Estimated by a model fitted to DFT

ML-HSE06 run on w-AlN, vacant aluminum site paired with interstitial potassium finished: binding energy of the complex formed via v_Al(0) + K_i(+1) → v_Al–K_i(+1) = 1.63 eV
estimated HSE06 run on alpha-Al2O3 (space group R-3c), Sn on Al's site next to Zr on Al's site finished: binding energy (positive if they attract) (Sn_Al(-1) + Zr_Al(-1) → Sn_Al–Zr_Al(-2)) = 1.04 eV
ML-predicted HSE06 run on diamond-cubic Ge (space group Fd-3m), Cu_i interstitial paired with interstitial F finished: binding energy of the complex formed via Cu_i(+1) + F_i(-1) → Cu_i–F_i(0) = 0.46 eV
ML-predicted HSE06 run on rock-salt MgO, O atom occupying a Mg site next to a Sc_Mg substitution (remark: shallow levels aren't counted) finished: transition level below conduction band (-1/-2) = 0.94 eV
ML-estimated HSE06 run on hafnon, HfSiO4, K-on-Si substitution and one Cu atom in place of a host Hf atom on neighbouring sites finished: binding energy for Cu_Hf(-1) + K_Si(0) → Cu_Hf–K_Si(-1) = 2.56 eV
ML-estimated HSE06 run on monoclinic Ga2O3, Zn_Ga-Cu_i pair finished: binding energy of the +1 complex = 1.23 eV
ML-HSE06 run on diamond (C), Li interstitial beside S in place of one C atom finished: energy gain upon S_C(+2) + Li_i(+1) → S_C–Li_i(+3) = -2.17 eV
estimated HSE06 run on polar orthorhombic HfO2, interstitial oxygen beside tin on the hafnium site finished: association energy for Sn_Hf(-2) + O_i(-2) → Sn_Hf–O_i(-4) = 0.24 eV
ML-HSE06 run on rutile SnO2, one C atom in place of a host Sn atom immediately neighbouring the Mg-on-Sn substitution finished: binding energy (positive if they attract) (C_Sn(0) + Mg_Sn(-2) → C_Sn–Mg_Sn(-2)) = 0.62 eV
surrogate r2SCAN run on silicon, As on interstitial sites with charge 0 finished: migration enthalpy = 0.26 eV
surrogate r2SCAN run on WC-type TaN, P on Ta moving with a neighbouring V_Ta finished: activation energy for migration = 3.75 eV
estimated HSE06 run on rhombohedral LaAlO3, titanium on the aluminum site beside gallium substituting for lanthanum (remark: shallow levels aren't counted) finished: energy of the +1/0 transition above the valence band top = 4.03 eV
surrogate HSE06 run on 2H-MoS2 (space group P63/mmc), Sb substituting for Mo and the Sr-on-Mo substitution on neighbouring sites finished: E_B (neutral) = 0.58 eV
ML-predicted HSE06 run on wurtzite BeO, substitutional B on the Be sublattice paired with Y on the Be site (remark: shallow levels aren't counted) finished: position of the -2/-3 level above the VBM = 8.26 eV
ML-HSE06 run on zinc-blende CdTe, Br occupying one Te site and Co at an interstitial site side by side (remark: shallow levels aren't counted) finished: (+2/0) level measured from the valence band maximum = 1.42 eV
ML-estimated r2SCAN run on AlAs, interstitial Sb atom [0], zinc-blende finished: hopping barrier for long-range diffusion = 0.93 eV